Estimates, from a fitted model

Columns: ML-estimated volume per atom [Å³/atom]; ML-estimated formation enthalpy [eV/atom]; ML-estimated shear modulus μ [GPa]
Al1 B1 C5 Li3 N1 O8 = 12.63 -1.64 21.5
Gd2 Ge1 O4 Se1 = 15.11 -2.89 49.5
Li2 Si1 Sr1 = 22.6 -0.33 22.0
Br1 C1 F7 = 14.85 -1.26 5.1
PbCoTaO(SeO4)2 = 13.94 -1.56 37.0
H5 Hg1 O3 P1 Si2 = 13.33 -1.05 11.2
Cl3 Cu1 La4 O15 Te5 = 17.32 -2.20 27.7
Cs1 H4 N1 O3 Se6 = 18.99 -0.49 7.1
Ba1 F1 O1 = 17.98 -3.19 28.4
Ba2 Li5 O6 = 12.30 -2.12 41.3
CoAs3H16N4O11 = 9.45 -0.84 12.7
BH5C5ClOF3 = 11.75 -0.80 3.99
Cu1 O14 Se2 Sm2 Te2 = 14.27 -1.82 33.3
Ag1 La1 O1 Se1 = 19.79 -2.19 34.4
Co10 Sm1 W2 = 12.88 -0.06 79
AlCl2.1I0.9 = 32.7 -1.50 4.14